Estimated by a model fitted to DFT

At the ML-estimated r2SCAN+rVV10 level, the SrHg (110)/Ta (110) interface shows a work of separation per unit area of 2.1 J/m2.

According to ML-estimated r2SCAN+rVV10, the Ba2BiSbO6 (11-20)/HoNiSb (110) interface has a work of separation per unit area of 2 J/m2.

At the ML-estimated r2SCAN+rVV10 level, Pm-3n W(111) on Immm Li2PdO2(001) (remark: this method failed a lab check: work of separation) shows a work of separation per unit area of 2.3 J/m2.

According to ML-estimated r2SCAN+rVV10, the ZrOS (110)/cubic GaN (110) interface has a work of separation per unit area of 1.3 J/m2.

At the ML-estimated r2SCAN+rVV10 level, the NiSb2 (110)/Cu (100) interface shows a work of separation per unit area of 2.4 J/m2.

At the ML-estimated r2SCAN+rVV10 level, the Nb5Ge3 (110)/FeNi3 (110) interface shows a work of separation per unit area of 4.8 J/m2.

At the ML-estimated r2SCAN+rVV10 level, 4H-structured SiC (10−10) with a Ni (111) overlayer (remark: this method failed its lab check) shows an interface separation energy of 3.6 J/m2.

At the ML-estimated r2SCAN+rVV10 level, WSi2 (101) with an Al3Sc (111) overlayer (remark: this method has passed no lab check, and failed one on pairs that react) shows an interface separation energy of 2.7 J/m2.

At the ML-estimated r2SCAN+rVV10 level, Pmmn Cu3Al(021) on Im-3m Li(111) shows a work of separation per unit area of 2.1 J/m2.

According to ML-estimated r2SCAN+rVV10, Fm-3m YB12(110) on Pnma CaTiO3(100) (remark: this method failed a lab check: work of separation) has a work of separation per unit area of 2 J/m2.

According to ML-estimated r2SCAN+rVV10, the Ac (111)/CoGe (110) interface has a work of separation per unit area of 2.8 J/m2.

According to ML-estimated r2SCAN+rVV10, the Nb4O5 (101)/Sn (110) interface has a work of separation per unit area of 1.9 J/m2.

According to ML-estimated r2SCAN+rVV10, the Si2N2O (110)/AgInS2 (101) interface has a work of separation per unit area of 0.8 J/m2.

At the ML-estimated r2SCAN+rVV10 level, the Ba3As2O8 (01-12)/AlGaAs2 (112) [zincblende (110)] interface shows a work of separation per unit area of 1.1 J/m2.

According to ML-estimated r2SCAN+rVV10, BiOCl (001) with a Hf (0001) overlayer (remark: this method failed a lab check: a work of adhesion's change between two substrates) has an interface separation energy of 1.8 J/m2.

According to ML-estimated r2SCAN+rVV10, the Th (111)/V3S (101) interface has a work of separation per unit area of 2.8 J/m2.